Estimates, from a fitted model

For each compound: ML-estimated Young's modulus E [GPa]; ML-estimated total thermal conductivity [W m⁻¹ K⁻¹]; ML-estimated melting temperature [K]; ML-estimated Debye temperature [K]; ML-estimated hardness [gigapascals]
Fe$_2$WB$_4$, 425, 24.4, 2100, 672, 18
TiIrNb, 276, 18.9, 2200, 375, 9
ScNi3Rh3, 217, 39.2, 1600, 395, 3.9
Co$_3$Hg, 123, 26.4, 1200, 257, 2.5
P$_2$BaGe, 62, 4.14, 1400, 270, 5.2
ScSbRu, 165, 14.1, 1800, 326, 5.9
DyCdSi, 133, 4.09, 1600, 315, 4.1
Hf$_{0.84}$W$_{0.16}$C, 458, 20.0, 3700, 543, 27
I$_3$Pb, 17.1, 0.471, 620, 99.8, 0.47
GdBe2B5Se11 (space group Pna21), 57, 2.88, 1200, 258, 4.3
SbCLi$_6$H$_3$, 48.9, 1.90, 850, 394, 2.4
Ta4.6Ti3.4O0.02, 106, 11.1, 1900, 214, 4.2
Mn$_{2.4}$Cr$_{0.6}$Ga, 173, 9.5, 1400, 401, 5.5
As$_4$Bi$_3$Si$_2$Zn$_3$, 67, 2.03, 900, 216, 3.6
MgTi8Mo10, 174, 23.5, 1900, 384, 4.7
Pt$_6$Sn$_5$, 140, 24.9, 1400, 228, 5.5
YMg3N, 114, 17.7, 1400, 454, 3.9
Ta$_{0.47}$Fe$_{0.53}$, 273, 8.5, 2000, 357, 16
ZrCrSb, 158, 4.91, 1800, 329, 5.2
Fe$_2$Si$_2$O$_7$, 172, 7.5, 1500, 608, 11
Nb$_2$Ti, 82, 15.9, 2000, 246, 2.7
Sr$_{0.92}$Ni$_4$Sb$_{6.09}$Sn$_{5.91}$, 113, 14.7, 1100, 268, 5.1
Ni$_{0.48}$Fe$_{0.52}$, 198, 143, 1700, 426, 1.6
Ba$_{0.42}$Co$_4$Sb$_{5.43}$Sn$_{6.57}$ (space group #204), 129, 3.58, 1100, 285, 4.8
Au$_3$Sn, 60, 40.6, 890, 144, 2.0
Dy$_3$AsS$_7$, 85, 1.00, 1400, 284, 3.4
Al0.5In0.5N, 222, 27.5, 2100, 557, 12
MgBiSeO, 76, 2.17, 1200, 230, 2.2
ScRu4Zn, 181, 15.7, 1900, 334, 5.9
F, 8.9, 2.33, 78, 157, 0.52
Zr$_{0.93}$Ti$_{1.07}$O$_4$, 224, 3.68, 2200, 602, 9
Fe$_{0.971}$Ru$_{0.029}$, 207, 56, 1700, 459, 2.7